## tetragonal LiZn2TlSe4 [#121]
ML-r2SCAN meta-GGA results
maximum e31,f: 0.14 C/m2

## cubic HAlRh4O8 [#216]
ML-r2SCAN meta-GGA results
maximum e31,f: 0.12 C/m2

## trigonal Ni2HfZrS6 [#149]
ML-r2SCAN+rVV10 and r2SCAN results
maximum e31,f: 0.26 C/m2

## Ba2ZnSbAs [Cmc21]
ML-r2SCAN+rVV10 and r2SCAN results
maximum e31,f: 0.27 C/m2